Machine-learning estimates, not calculations

Task: estimate the ML-predicted HSE06 result for one Sc atom in place of a host Hf atom paired with Mo at a site normally held by Hf at nearest-neighbour distance in monoclinic HfO2 (remark: shallow levels aren't counted).
Answer: +1/0 level relative to the VBM 2.82 eV

Task: estimate the ML-HSE06 result for a vacancy of Ga next to a vacancy of In in InGaZnO4 in P2/m (an ordered alloy) (remark: shallow levels aren't counted).
Answer: -3/-6 ionization level above the VBM 2.56 eV

Q: What does ML-estimated HSE06 give for the C_O substitutional defect in the first coordination shell of substitutional Ta on the Al site in theta-Al2O3 (remark: shallow levels aren't counted)?
A: The thermodynamic 0/-1 level above the valence band is 5.87 eV.

Task: estimate the ML-HSE06 result for a vacancy of In next to interstitial N in zinc-blende InP (remark: shallow levels aren't counted).
Answer: location of ε(0/-1) above the valence band edge 0.69 eV

Task: estimate the estimated HSE06 result for magnesium at a gallium site next to a nickel interstitial in wurtzite GaN (remark: shallow levels aren't counted).
Answer: 0/-1 level, VBM-referenced 2.46 eV

Q: What does estimated HSE06 give for As on Si's site next to Bi on C's site in 3C-SiC in F-43m (remark: shallow levels aren't counted)?
A: The (+2/+1) level measured from the valence band maximum is 1.42 eV.

Task: estimate the surrogate HSE06 result for Mg on Si's site next to interstitial H in orthorhombic Si2N2O (remark: shallow levels aren't counted).
Answer: 0/-1 level, VBM-referenced 1.26 eV

Task: estimate the ML-predicted HSE06 result for substitutional P on the B site directly beside interstitial Co in hexagonal BN (remark: shallow levels aren't counted).
Answer: E(+3/+1) − E_VBM 1.51 eV